Estimates for ideal, clean interfaces

At the ML-predicted r2SCAN+rVV10 level, gallium(010) deposited on Ta-terminated ditantalum nitride (101̄1) (remark: this method has passed no lab check, and failed one on pairs that react) shows a W_sep of 3.83 J m⁻². At the ML-predicted r2SCAN+rVV10 level, AgMg(110) deposited on TiO2-terminated barium titanate (001) (remark: this method failed a lab check: a work of adhesion's change between two substrates) shows a W_sep of 1.53 J m⁻². According to ML-predicted r2SCAN+rVV10, the cubic iron(110)/tetragonal strontium molybdate (001) interface (remark: this method failed a lab check: work of separation) has a W_sep of 1.3 J m⁻². According to ML-predicted r2SCAN+rVV10, beryllium(0001) deposited on molybdenum monoboride (112) (remark: this method has passed no lab check, and failed one on pairs that react) has a W_sep of 3.64 J m⁻². According to ML-predicted r2SCAN+rVV10, the hexagonal Ta₄AlC₃(0001)/CsCl-type NdZn(110) interface has a W_sep of 3.21 J m⁻². At the ML-predicted r2SCAN+rVV10 level, the fcc cobalt(110)/tetragonal copper gallium sulfide (110) interface (remark: this method failed a lab check: work of separation) shows a W_sep of 2.09 J m⁻². At the ML-predicted r2SCAN+rVV10 level, Fm-3m CeO2(110) on R-3m NaTmS2(10-14) shows a W_sep of 1.26 J m⁻². According to ML-predicted r2SCAN+rVV10, the hexagonal titanium diboride (0001)/rhombohedral gallium oxide (0001) interface (remark: this method failed a lab check: work of separation) has a W_sep of 3.62 J m⁻². According to ML-predicted r2SCAN+rVV10, Pm-3m MgPd(110) on P21212 Pd7Se4(010) has a W_sep of 2.27 J m⁻². According to ML-predicted r2SCAN+rVV10, calcium(111) deposited on yttrium orthoaluminate (001) (remark: this method failed a lab check: a work of adhesion's change between two substrates) has a W_sep of 1.15 J m⁻². At the ML-predicted r2SCAN+rVV10 level, P-6m2 TaN(10-10) on P-6m2 WC(10-11) shows a W_sep of 3.71 J m⁻². At the ML-predicted r2SCAN+rVV10 level, I4/mmm ZrH2(101) on Pbcn CaNb2O6(100) (remark: this method failed a lab check: work of separation) shows a W_sep of 0.36 J m⁻². According to ML-predicted r2SCAN+rVV10, Sb(0001) on Ti-ended Ti2AlN(0001) (211 MAX structure) (remark: this method has passed no lab check, and failed one on pairs that react) has a W_sep of 2.84 J m⁻². At the ML-predicted r2SCAN+rVV10 level, the hexagonal Ti₂InN(0001)/orthorhombic Nb₃B₄(001) interface shows a W_sep of 4.13 J m⁻². According to ML-predicted r2SCAN+rVV10, the bcc tungsten(110)/cubic rubidium hexachloroplatinate (100) interface (remark: this method failed a lab check: work of separation) has a W_sep of 0.48 J m⁻². At the ML-predicted r2SCAN+rVV10 level, the cubic SrHg(111)/hexagonal beryllium oxide (0001)A interface (remark: this method failed a lab check: work of separation) shows a W_sep of 1.62 J m⁻². At the ML-predicted r2SCAN+rVV10 level, Fm-3m KCl(100) on F-43m LiAlGe(110) shows a W_sep of 0.28 J m⁻². According to ML-predicted r2SCAN+rVV10, the titanium disilicide (001) [Cmcm]/L21 Co₂FeAl(111) interface has a W_sep of 4.26 J m⁻². At the ML-predicted r2SCAN+rVV10 level, the tetragonal MnIr(110)/tetragonal barium calcium tungstate (110) interface (remark: this method failed a lab check: work of separation) shows a W_sep of 1.78 J m⁻². According to ML-predicted r2SCAN+rVV10, I4/mmm NbGa3(101) on P63/mmc BaNiO3(10-10) (remark: this method failed a lab check: work of separation) has a W_sep of 1.37 J m⁻². According to ML-predicted r2SCAN+rVV10, Ag(001) on NiSi(011) (MnP structure) (remark: this method has passed no lab check, and failed one on pairs that react) has a W_sep of 2.21 J m⁻². At the ML-predicted r2SCAN+rVV10 level, the cubic trimolybdenum silicide (111)/trigonal magnesium chloride (0001) interface (remark: this method failed a lab check: work of separation) shows a W_sep of 0.61 J m⁻². According to ML-predicted r2SCAN+rVV10, the orthorhombic cobalt monoboride (001)/tetragonal tantalum arsenide (101) interface has a W_sep of 3.51 J m⁻². According to ML-predicted r2SCAN+rVV10, the hexagonal YGa₂(0001)/tetragonal Zr₂Ni(110) interface has a W_sep of 3.55 J m⁻².